# Surrogate-model predictions for known or invented materials (not simulated directly)

crystal & symmetry & system & theory & remark & transition level above valence band (+1/0) [eV] \\
\hline
PaO(AsO$_4$) & C2/c, No. 15 & As-site S & ML-HSE06 & further charges may be stable & 3.9 \\